* intermetallic Au₈Sn₃ (C2/m, #12): ML-r2SCAN meta-GGA ΔH_f 0.00 eV per atom
* Mg₂Tl₆Si₆Sn₄O₂₁ (P-3m1, #164): ML-r²SCANh low-frequency dielectric constant 16.0
* glassy Te-Sb (47 at.% Sb, balance Te): an ML model of a learned potential mass density ρ_m 6.05 g/cm³
* Al₂WO₆ (aluminum tungsten oxide) (Pca2₁, #29), neutral missing Al atom, Al-rich: ML-r2SCAN meta-GGA defect formation enthalpy ΔH_f 11.74 eV
* Mn₅Si₂GeO₁₂ (C2/c, #15): ML-r2SCAN meta-GGA bulk elastic modulus 136 GPa
* BaTa₂N₄ (barium tantalum nitride) (Fd-3m, #227): ML-r2SCAN meta-GGA average electron effective mass 0.45 m0
* largely disordered HfPt on a HfO₂ substrate: ML-r2SCAN meta-GGA (remark: a learned potential made the glass; this method failed a lab check) EWF 3.62 eV
* Ca₃Au on an Al₂O₃ substrate, with 2 O/nm² at the interface: ML-r2SCAN meta-GGA (remark: a learned potential made the glass) unrelaxed interfacial separation energy per unit area 2.61 J/m²
* ZrSe₃(001) deposited on CuInSe₂(110): ML-r²SCAN+rVV10 with HSE06 band edges valence band offset ΔE_v (positive if lower in CuInSe₂) -0.33 eV
* Hf₃S₂ (hafnium sulfide) (I4/mmm, #139), (001) surface: ML-r²SCAN+rVV10 WF 3.82 eV
* ScCu₅Ge₂ (scandium copper germanide) (Immm, #71): ML-r2SCAN meta-GGA unscreened plasma frequency 5.11 eV
* Pt₂B(0001) on WO₃(001): ML-r²SCAN+rVV10 with HSE06 band edges (remark: this method failed a lab check) Schottky barrier to the conduction band -0.56 eV